# Surrogate-model predictions for possibly hypothetical materials (not first-principles results)

Nb2V3Ni (R-3m) by ML-r²SCAN (remark: without LO-TO splitting) => highest zone-center phonon 371 cm-1
Ti2Tm2O7 (P41212, no. 92) by ML-r²SCAN (remark: without LO-TO splitting) => highest zone-center phonon 825 cm-1
AlMgCaSr (F-43m, no. 216) by ML-r²SCAN (remark: without LO-TO splitting) => highest zone-center phonon 213 cm-1
NbRbO3 (R-3, no. 148) by ML-r2SCANh (remark: without LO-TO splitting) => highest zone-center phonon 787 cm-1
SnY2Ge3Sb2S9O3 (P-1, no. 2) by ML-r²SCAN (remark: without LO-TO splitting) => highest zone-center phonon 626 cm-1
RuBa2TlO6 (C2/m, no. 12) by ML-r²SCAN (remark: without LO-TO splitting) => highest zone-center phonon 704 cm-1
RuCu6F12 (R-3, no. 148) by ML-r²SCAN (remark: without LO-TO splitting) => highest zone-center phonon 540 cm-1
Sn2CdMgSb4 (I-4, no. 82) by ML-r2SCAN+rVV10 (remark: without LO-TO splitting) => highest zone-center phonon 256 cm-1